These calculated values have been blurred a little, so none is exact

| Formula | Symmetry | Case | Theory | Remark | Result |
|---|---|---|---|---|---|
| 4H-SiC | - | chlorine–nitrogen defect pair (Cl<sub>C</sub>–N<sub>i</sub>) | approximate HSE06 | N_i can rearrange into a lower defect | binding energy (positive if they attract) (Cl_C(0) + N_i(-1) → Cl_C–N_i(-1)) 1.72 eV |
| 2H-WSe<sub>2</sub> | - | chlorine–hydrogen defect pair (Cl<sub>Se</sub>–H<sub>i</sub>) | approximate HSE06 | - | transition level above valence band (+1/0) 0.81 eV |
| wurtzite AlN | #186 | carbon–zinc defect pair (C<sub>N</sub>–Zn<sub>Al</sub>) | approximate HSE06 | - | binding energy (positive if they attract) (C_N(0) + Zn_Al(-1) → C_N–Zn_Al(-1)) 0.51 eV |
| β-Ga<sub>2</sub>O<sub>3</sub> | - | argon interstitial migration, q=0 | approximate r2SCAN | - | migration barrier (along [0 1 0]) 0.13 eV |
| h-BN | - | carbon–carbon defect pair (C<sub>B</sub>–C<sub>N</sub>) | approximate HSE06 | - | transition level above valence band (0/-1) 4.89 eV |
| baddeleyite-type HfO<sub>2</sub> | - | sulfur–sulfur defect pair (S<sub>O</sub>–S<sub>O</sub>) | approximate HSE06 | a level of S_O–S_O may be missing | binding energy (positive if they attract) (S_O(+2) + S_O(+2) → S_O–S_O(+4)) 0.34 eV |
| rhombohedral perovskite LaAlO<sub>3</sub> | - | fluorine–hydrogen defect pair (F<sub>O</sub>–H<sub>i</sub>) | approximate HSE06 | - | binding energy (positive if they attract) (Fermi level at mid-gap) -0.09 eV |
| diamond cubic Si | Fd-3m | Bi on Si's site next to S on Si's site | approximate HSE06 | - | binding energy (positive if they attract) (between neutral defects) 1.38 eV |
| fcc Cu | - | vacancy-mediated rhenium diffusion on the copper sublattice | approximate r2SCAN | The lowest form has the vacancy as far from the guest as the definition allows, so they may repel, and be kept together only by the definition | migration barrier (in all three dimensions) 1.6 eV |
| anatase TiO<sub>2</sub> | - | fluorine–magnesium defect pair (F<sub>O</sub>–Mg<sub>Ti</sub>) | approximate HSE06 | the host may rearrange around F_O–Mg_Ti(+1) | transition level above valence band (+1/-1) 1.31 eV |
| zincite (ZnO) | - | sodium–zinc defect pair (Na<sub>Zn</sub>–Zn<sub>i</sub>) | approximate HSE06 | Na_Zn–Zn_i(+1) has rearranged away from the named sites; a level of Na_Zn may be missing | binding energy (positive if they attract) (between neutral defects) 4.66 eV |
| β-Si<sub>3</sub>N<sub>4</sub> | - | beryllium interstitial migration, q=+2 | approximate r2SCAN | - | migration barrier (along [0 0 1]) 0.05 eV |
| α-quartz SiO<sub>2</sub> | #154 | sulfur–oxygen defect pair (S<sub>O</sub>–O<sub>i</sub>) | approximate HSE06 | - | binding energy (positive if they attract) (S_O(0) + O_i(-2) → S_O–O_i(-2)) 1.12 eV |
| InGaZnO4 | P2/m | N on O's site next to a vacancy of Ga, an ordered alloy | approximate HSE06 | the host may rearrange around N_O–v_Ga(+2); the host may rearrange around N_O–v_Ga(+1) | transition level above valence band (+2/+1) 2.42 eV |
| tetragonal SrTiO<sub>3</sub> | #140 | strontium divacancy (V<sub>Sr</sub>–V<sub>Sr</sub>) | approximate HSE06 | sensitive to the host's soft mode; the perfect host can distort, which the reference lacks; v_Sr–v_Sr(-4) may not be converged | binding energy (positive if they attract) (v_Sr(-2) + v_Sr(-2) → v_Sr–v_Sr(-4)) -0.14 eV |
| HfZrO4 | Pc | Al on Hf's site next to Ta on Hf's site, an ordered alloy | approximate HSE06 | the host may rearrange around Al_Hf–Ta_Hf(+2); the host may rearrange around Al_Hf(+1) | binding energy (positive if they attract) (Al_Hf(+1) + Ta_Hf(+1) → Al_Hf–Ta_Hf(+2)) -0.09 eV |
| zincblende GaAs | - | tungsten interstitial migration, q=+2, unpaired electrons: 2 | approximate HSE06 | The search reached its limit of time before it had tried every likely hop, so a lower path is likelier than usual; If the spin changes on the way, to 4 unpaired electrons, the barrier in r2SCAN could be as low as 1.17 eV; If the spin changes on the way, to 4 unpaired electrons, the barrier in HSE06 could be as low as 1.24 eV | migration barrier (in all three dimensions) 1.49 eV |
| HfSiO<sub>4</sub> | #141 | silicon–vacancy defect pair (Si<sub>Hf</sub>–V<sub>Hf</sub>) | approximate HSE06 | the host may rearrange around Si_Hf–v_Hf(+3); the host may rearrange around Si_Hf–v_Hf(+2) | transition level below conduction band (+3/+2) 6.82 eV |
| diamond (C) | - | germanium–phosphorus defect pair (Ge<sub>C</sub>–P<sub>C</sub>) | approximate HSE06 | - | binding energy (positive if they attract) (Fermi level at the valence band's top) -1.76 eV |
| A-La<sub>2</sub>O<sub>3</sub> | - | aluminum–silicon defect pair (Al<sub>La</sub>–Si<sub>La</sub>) | approximate HSE06 | - | binding energy (positive if they attract) (Fermi level at mid-gap) 0.02 eV |
| zircon-type ZrSiO<sub>4</sub> | - | manganese interstitial migration, q=+3, unpaired electrons: 4 | approximate r2SCAN | - | migration barrier (along [0 0 1]) 0.44 eV |
| θ-Al<sub>2</sub>O<sub>3</sub> | - | nitrogen interstitial migration, q=-1 | approximate r2SCAN | - | migration barrier (along [0 1 0]) 0.86 eV |
| cubic BAs | #216 | silicon–vacancy defect pair (Si<sub>B</sub>–V<sub>B</sub>) | approximate HSE06 | - | binding energy (positive if they attract) (Si_B(+1) + v_B(-1) → Si_B–v_B(0)) 0.89 eV |
| c-In<sub>2</sub>O<sub>3</sub> | - | aluminum–molybdenum defect pair (Al<sub>In</sub>–Mo<sub>In</sub>) | approximate HSE06 | - | binding energy (positive if they attract) (between neutral defects) -0.27 eV |